# Surrogate-model predictions for possibly hypothetical materials (not calculations)

ML-r²SCAN gives Nb5Te4Ga [No. 123] a Drude plasma frequency of 3.0 eV.
ML-r²SCAN predicts that Be12GeB6 [No. 227] has a Drude plasma frequency of 4.1 eV.
ML-r²SCAN predicts that GaCu4Pd7 [No. 164] has a Drude plasma frequency calculated with r2SCAN of 5.1 eV.
ML-r²SCAN predicts that Os4SnC2Bi [No. 187] has a Drude plasma frequency of 4.6 eV.
ML-r²SCAN predicts that Cu3Cr3NbTa [No. 223] has a Drude plasma frequency of 2.5 eV.
ML-r²SCAN predicts that In6PtGe2 [No. 189] has a Drude plasma frequency of 5.6 eV.
ML-r²SCAN gives Pt2IrNi3 [No. 156] a Drude plasma frequency of 5.8 eV.
ML-r²SCAN gives TaIn5N6 [No. 12] a Drude plasma frequency of 3.7 eV.